Estimates, from a fitted model

compound | ML-estimated Debye temperature [K]
Ca3ZnNb2O9 | 479
CoV2S4 [C2/m] | 396
Gd<sub>2</sub>Si<sub>5</sub>W<sub>3</sub> | 359
DyGa<sub>5</sub> | 296
silicon mononitride [C2/m, No. 12] | 665
Rb<sub>2</sub>Fe<sub>2</sub>Sb<sub>2</sub>O<sub>7</sub> | 292
Ce<sub>4</sub>Pd<sub>7</sub>As<sub>6</sub> | 237
PdFe2P2 | 387